| Compound | Symmetry | Theory | Interband ε2 (2 eV) |
|---|---|---|---|
| monoclinic Mg24Cu2Pd3Ru4 | P21/c, #14 | ML-r²SCAN | 18.8 |
| tetragonal HfFeRhPd | P4mm, #99 | ML-r²SCAN | 19.9 |
| trigonal Sc3Pt2 | P-3m1, #164 | ML-r²SCAN | 14.8 |
| Mn3GeN | Cmcm | ML-r²SCAN | 18.7 |
| MgCaAgZn | Amm2 | ML-r²SCAN | 9.7 |
| tetragonal HoN2Ge2 | I4/mmm, #139 | ML-r²SCAN | 3.79 |
| cubic CrPtIrGa | F-43m, #216 | ML-r²SCAN | 21.3 |
| tetragonal In6AgSn6Bi4Au | I4mm, #107 | ML-r²SCAN | 24.5 |